Machine-learning estimates, not calculations

compound  symmetry  system  theory  result
rutile TiO2  P42/mnm  substitutional Li on the Ti site as a nearest neighbour of Fe on the Ti sublattice  ML-HSE06  binding energy of the complex formed via Fe_Ti(-2) + Li_Ti(-3) → Fe_Ti–Li_Ti(-5) -0.42 eV
hexagonal La2O3  P-3m1  In atom occupying a La site next to Si at a La site  ML-predicted HSE06  energy gain upon In_La(0) + Si_La(+1) → In_La–Si_La(+1) 0.33 eV
zinc-blende GaAs  F-43m  Ga_As-Na_i pair  ML-estimated HSE06  pair binding energy at total charge +1 0.27 eV
rutile GeO2  -  F on O's site next to Fe on Ge's site  ML-predicted HSE06  energy released by the reaction F_O(+1) + Fe_Ge(0) → F_O–Fe_Ge(+1) 0.28 eV